Estimates, from a fitted model

# ML-estimated refractive index n; ML-estimated thermal conductivity λ [W/(m K)]; ML-estimated highest phonon frequency [meV]
CsLaMo2O8: 1.9 2.11 110
K2Zn2Se3O12: 1.6 1.66 120
Yb2Pt2Se7: 3.7 2.20 27
Nb0.62Ta0.38BO4 (I41/amd): 2.3 13.7 130
Tb2TeCoO6: 2.1 1.51 89
Pr3Cl2Se2TaO4: 2.3 1.46 83
Ca0.8S3CCd0.2: 2.2 1.30 140
K2Sn3Cl8: 1.9 0.61 30
CsF0.75Cl0.25: 1.5 0.63 22
HgSb: 4.5 3.48 18
Ca7As6H4O24: 1.7 2.96 210
Rb2CuH4O2F4: 1.5 1.12 300
Li2Zn2Mo3O12: 1.9 2.10 120
La2MgSiO6: 2.0 5.5 100
Na0.85Li0.15ScSi2O6: 1.7 5.3 130
AuBrO3: 2.2 2.47 95
NaB0.25Lu0.75O2: 1.8 2.14 130
Sr4Ta6Cu2O21: 2.1 2.11 110
KH2AsSe4: 2.3 0.96 160
Cd(NH3)2Br2: 1.7 1.47 320
Sr3Cr2(SiO4)3: 1.8 3.70 120
NaAlSnH2O5: 1.7 2.93 260
lithium bisulfate: 1.5 1.52 270
CrAg3F6: 1.7 0.72 69